Estimates, from a fitted model

# ML-estimated workfunction [eV]; ML-estimated hardness [GPa]; ML-estimated formation enthalpy [eV/atom]
I4KY | 4.4, 0.60, -1.6
ZrS1.86Se0.14 | 5.3, 2.54, -1.7
ClITe | 5.1, 0.78, -0.31
CuLaP2Se6 | 5.1, 2.06, -0.75
PbBi1.29Sb0.71Te4 | 5.1, 0.63, -0.21
BaH5I3N2Sn (Amm2) | 4.4, 1.11, -0.71
ZrC0.8645Al0.0455 | 3.6, 17.9, -1.0
ErGa2Pt4 | 4.5, 5.4, -0.9